Machine-learning estimates, not calculations

crystal	space group	system	method	result
GaN	-	lithium interstitial neighboring the vanadium interstitial	surrogate HSE06	E_bind for (Liᵢ-vanadiumᵢ)× from Liᵢ• + vanadiumᵢ× + e⁻ (> 0 is attractive) 0.51 eV
rutile TiO₂	-	(Be_{Ti} + V_{Ti}) complex	estimated HSE06	E_bind for (Be_{Ti}-V_{Ti})′′′′′′ from Be_{Ti}′′ + V_{Ti}′′′′ (> 0 is attractive) -0.26 eV
4H-SiC	-	(Cu_{Si} + Fᵢ) complex	estimated HSE06	E_bind for (Cu_{Si}-Fᵢ)′′ from Cu_{Si}′ + Fᵢ′ (> 0 is attractive) 0.77 eV
molybdenite (MoS₂)	#194	(C_{S} + La_{Mo}) complex	ML-HSE06	E_bind for neutral defects (> 0 is attractive) 1.09 eV